{"compound": "SrMgScNi2Bi", "space_group": "No. 139", "method": "ML-r2SCAN", "interband contribution to ε2 at 3 eV": 12.7}
{"compound": "Ti4SiC2", "space_group": "No. 63", "method": "ML-r2SCAN", "net spin moment [μ_B/atom]": 0.000}
{"compound": "Mg8Ga2Al", "space_group": "No. 71", "method": "ML-r2SCAN", "bulk modulus (K) [GPa]": 46}
{"compound": "CoMoO3(BO3)", "space_group": "No. 11", "method": "ML-r2SCAN+U", "FM stabilisation energy against the most favourable competing order [meV per magnetic atom]": -15}
{"compound": "Pt5Zn6", "space_group": "No. 71", "method": "ML-r2SCAN", "interband contribution to ε2 at 2 eV": 15.4}
{"compound": "Zn(0001) on top of HfGeO4(001)", "method": "ML-r2SCAN+rVV10", "film–substrate separation [Å]": 2.64}
{"compound": "Li6ScMg6AlP8", "space_group": "No. 216", "method": "ML-r2SCAN", "hole Fröhlich coupling constant": 1.19}
{"compound": "FePt(101) contact on Sb2Se3(100)", "method": "ML-r2SCAN+rVV10 with HSE06 band edges", "remark": "this method failed a lab check", "Schottky barrier Φp [eV]": 0.86}
{"compound": "Ni2ZrCa", "space_group": "Fm-3m", "method": "ML-r2SCAN", "remark": "probably metallic, and in good metals electrons carry most of the heat", "minimum lattice thermal conductivity κ_min [W m⁻¹ K⁻¹]": 0.85}
{"compound": "Er2Cu8W3O16", "space_group": "P222", "method": "ML-r2SCAN+SOC", "spin-splitting parameter α of the valence band [eV Å]": 0.0816}
{"compound": "NiRuRh6", "space_group": "P4/mmm", "method": "ML-r2SCAN", "θD [K]": 505}
{"compound": "Na5CsCl6", "space_group": "P-3m1", "method": "ML-r2SCAN+SOC", "conduction band spin-splitting energy [meV]": 0.0}
{"compound": "BaSrVF6", "space_group": "No. 194", "method": "ML-r2SCAN+U+rVV10", "splitting between the lowest CB and the next like-spin CB [eV]": 0.90}
{"compound": "Sr2LaSbO6", "space_group": "Fm-3m", "method": "ML-r2SCAN", "elastic tensor component C11 [GPa]": 257}
{"compound": "CaMn4GaO4F13", "space_group": "C2/c", "method": "ML-r2SCAN+U shifted to the HSE06 gap", "double refraction for 589 nm light": 0.26}
{"compound": "amorphous 78.9SiO2·15.8TiO2·5.3Na2O", "method": "ML-r2SCAN+rVV10", "remark": "a learned potential made the glass", "average cation coordination": 4.23}